Sn₂CdMnP₄ (P1, No. 1) by ML-r2SCAN+rVV10 → mean lattice thermal conductivity with one isotope of each element at 300 K by the Boltzmann equation in r2SCAN 12 W/(m K)
Cd₃Cs₂S₄ (I4̄3m, No. 217) by ML-DFT (r2SCAN) → mean lattice thermal conductivity with one isotope of each element at 300 K by the Boltzmann equation in r2SCAN 0.9 W/(m K)
Bi₂Sr₂O₂Se₃ (C2/m, No. 12), temperature: 300 K by ML-DFT (r2SCAN) → isotopically pure lattice thermal conductivity 1.5 W/(m K)
Ag2Ge2RuS5 (Amm2), temperature: 300 by ML-r2SCAN+rVV10 → mean lattice thermal conductivity with one isotope of each element at 300 K by the Boltzmann equation in r2SCAN 1.8 W/(m K)
Rb₃Sn₄Te₄W₂Au (P2, No. 3) by ML-r2SCAN+rVV10 → mean lattice thermal conductivity with one isotope of each element at 300 K by the Boltzmann equation in r2SCAN 0.4 W/(m K)
YNbCo2Sb2 (Pmn21), at 300 K by ML-DFT (r2SCAN) → isotopically pure lattice thermal conductivity 10 W/(m K)
Cd6InSb4I3 (R3), temperature: 300 by ML-r2SCAN+rVV10 → mean lattice thermal conductivity with one isotope of each element at 300 K by the Boltzmann equation in r2SCAN 0.6 W/(m K)
Ni₂MgY₆O₁₂ (P1̄, No. 2), temperature: 300 K by ML-r2SCAN+U → isotopically pure lattice thermal conductivity 4 W/(m K)
Ra2(CN2)F2 (P-3m1), at 300 K by ML-DFT (r2SCAN) → isotopically pure lattice thermal conductivity 2.4 W/(m K)
HgZnS2 (I-42d), at 300 K by ML-r2SCAN+rVV10 → isotopically pure lattice thermal conductivity 1.1 W/(m K)
MgLa₆Ge₂S₁₄ (P3, No. 143), temperature: 300 by ML-DFT (r2SCAN) → mean lattice thermal conductivity with one isotope of each element at 300 K by the Boltzmann equation in r2SCAN 2.0 W/(m K)
ordered Sr₂Ge₀.₅Sn₀.₅ (R3̄m, No. 166), temperature: 300 K by ML-DFT (r2SCAN) → isotopically pure lattice thermal conductivity 2.3 W/(m K)